A fitted model's guesses (not first-principles results)

ML-r2SCAN meta-GGA run on Ca2Cu[Bi(OH)4]2(OH)4 (P-1) finished: Debye sound velocity vD = 2.42 km/s
ML-r2SCAN+U shifted to the HSE06 gap run on NaMnHP3O10 (C2) finished: optical birefringence (λ → ∞) = 0.099